Cr2AlC(0001)/Ba3As2O8(0001) stack, coincidence cell 2 / ML-r2SCAN+rVV10 with HSE06 band edges (remark: this method failed a lab check) / n-type barrier height 1.39 eV
Pnma Ni2Si(100) on Cmc21 Bi2GeO5(110) / ML-r2SCAN+rVV10 with HSE06 band edges (remark: this method failed a lab check) / n-type barrier height 0.81 eV